crystal; theory; remark; tensile modulus [GPa]
amorphous P10Se75Si15; ML-r2SCAN+rVV10; a learned potential made the glass; 12.6